Approximate values from a learned model for real and hypothetical materials.

Cu2Zn2CaSbClO7 (space group P2_1) by ML-HSE06 => formation energy per atom -1.5 eV/atom
Fm-3m TiN(100) on R-3m NaRhO2(10-14), fit 3 by ML-r²SCAN+rVV10 with HSE06 band edges (remark: this method failed a lab check) => Ec − EF at the interface 1.2 eV
melt-quenched amorphous In0.44Zn0.39Ta0.17O1.48 by ML-r2SCAN (remark: a learned potential made the glass) => static dielectric constant ε0 17
melt-quenched amorphous Ta0.4Ni0.22N0.19H0.19 (mass density 2.000 g cm⁻³) by ML-r2SCAN (remark: a learned potential made the glass) => static dielectric constant ε0 17
C38H38O2 (space group P-1) by ML-r²SCAN+rVV10 => modulus of rigidity 5 GPa
Pnma SrZrO3(010) on Pm-3m K3OI(100) by ML-r²SCAN+rVV10 with HSE06 band edges => valence band offset ΔEv (positive if lower in K3OI) -0.9 eV
In2AsP(110) contacted by ScB2 by ML-r2SCAN => interfacial energy 0.9 J/m²
TiN(001) on La2O3(0001) (A-type sesquioxide structure) by ML-r²SCAN+rVV10 with HSE06 band edges => Ec − EF at the interface 1.3 eV
SnS monolayer in contact with Zr(0001) by ML-r²SCAN+rVV10 => work of separation without relaxation 4.7 J/m²
Sr3SiO (space group Pnma), Dy_{Sr} center, optimal growth conditions for forming the defect by ML-r²SCAN+rVV10 with HSE06 band edges (remark: further charges may be stable) => ΔHf (EF = E_VBM + Eg/2) 0.4 eV
amorphous Si71Mg29 oxynitride with 12% N by ML-r²SCAN+rVV10 (remark: a learned potential made the glass) => dens. 2.6 g/cc
In7Pt3 (space group Im-3m), In_Pt–Pt_In double antisite, charge: 0 by ML-r2SCAN => formation energy of a pair of neighbouring anti-site defects 2.5 eV
GaTe monolayer in contact with TiN(100) by ML-r²SCAN+rVV10 => work of separation without relaxation 0.5 J/m²
Y2RhIn3 (space group Pmm2) by ML-r2SCAN => free-carrier plasma frequency 4.0 eV
YTa2Al4 (space group I4/mmm), (301) surface by ML-r2SCAN => work function Φ 3.9 eV
TlSbNb2S7 (space group P2_1/c) by ML-r2SCAN => predicted Eg 0.8 eV
BiRaO3 (space group R3), (01-12) facet by ML-r²SCAN+rVV10 => VBM depth below vacuum 4.1 eV
tetragonal HgCdTe2(001) [zincblende (100)]/CsCl-type TlCl(110) interface by ML-r²SCAN+rVV10 with HSE06 band edges => valence band offset ΔEv (positive if lower in TlCl) 1.1 eV
Hf3Co2Cu (space group Cc), (13-1) surface by ML-RPBE => RPBE ΔE_ads(*S) -3.0 eV
Ru5Co2 (space group C2/c), (20-1) facet by ML-r2SCAN => work function Φ 4.8 eV
rhombohedral SrCN2(01-12) on top of hexagonal perovskite Ba5Ta4O15(0001) by ML-r²SCAN+rVV10 (remark: this method failed a lab check) => W_sep 0.7 J/m²
Cu3Pt12Zn (space group P-421m) by ML-r2SCAN => formation energy per atom -0.2 eV/atom
La3YHf8 (space group P-3m1) by ML-r²SCAN+D4 => B0 63 GPa
crystalline Hf3AlC4/a-HfSiO4 by ML-r2SCAN (remark: a learned potential made the glass) => ideal work of separation with unrelaxed surfaces 2.3 J/m²